Formula  Functional  Remark  V<sub>t</sub> shift [V]
a-SiO<sub>2</sub>/a-HfO<sub>2</sub> interface with Ag–Nd oxide interlayer (cation ratio 75:25)  ML-r2SCAN  a learned potential made the glass; this method failed a lab check; the HfO2 is largely crystalline  -0.888